## In6Ni16Si7 [Fm-3m]
ML-r²SCAN results
remark: without LO-TO splitting
highest zone-center phonon frequency: 415 cm-1

## Mo8CS3F8 [C2/m]
ML-r²SCAN results
remark: without LO-TO splitting
highest zone-center phonon frequency: 763 cm-1

## CrSi2S6 [P2/c]
ML-r2SCAN+rVV10 results
remark: without LO-TO splitting
highest zone-center phonon frequency: 580 cm-1

## Nd4O4S3 [Amm2]
ML-r²SCAN results
remark: without LO-TO splitting
highest zone-center phonon frequency: 535 cm-1

## Mn7Sb2F20 [C2/m]
ML-r2SCAN+rVV10 results
remark: without LO-TO splitting
highest zone-center phonon frequency: 517 cm-1

## Sr2PrSbO6 [P2_1/c]
ML-r²SCAN results
remark: without LO-TO splitting
highest zone-center phonon frequency: 711 cm-1

## AgCoTe2 [F-43m]
ML-r2SCAN+rVV10 results
remark: without LO-TO splitting
highest zone-center phonon frequency: 216 cm-1

## caesium hexachlorogermanate [Fm-3m]
ML-r2SCAN+rVV10 results
remark: without LO-TO splitting
highest zone-center phonon frequency: 314 cm-1

## LuRhO3 [P6_3cm]
ML-PBE0 results
remark: without LO-TO splitting
highest zone-center phonon frequency: 686 cm-1

## YbGaAlSe2S2 [P4]
ML-r2SCAN+rVV10 results
remark: without LO-TO splitting
highest zone-center phonon frequency: 455 cm-1

## K2Fe3Ag3Sn4F22 [P-1]
ML-r2SCAN+U results
remark: without LO-TO splitting
highest zone-center phonon frequency: 519 cm-1

## Dy3AlO6 [P3_121]
ML-r2SCAN0 results
remark: without LO-TO splitting
highest zone-center phonon frequency: 778 cm-1

## Ag2InGaSe4 [I-4]
ML-r²SCAN results
remark: without LO-TO splitting
highest zone-center phonon frequency: 242 cm-1

## Cs2RbTl3I6 [P2_1]
ML-r2SCAN+rVV10 results
remark: without LO-TO splitting
highest zone-center phonon frequency: 115 cm-1

## K3Re2MoO9 [P-3m1]
ML-r2SCAN+U results
remark: without LO-TO splitting
highest zone-center phonon frequency: 791 cm-1

## Ba3InB9O18 [P6_3/m]
ML-r²SCAN results
remark: without LO-TO splitting
highest zone-center phonon frequency: 1559 cm-1